At the ML-r2SCAN+rVV10 level, the (100) surface of AlSe (Pnnm) (from the bulk band edges) shows an ionization potential of 5.94 eV.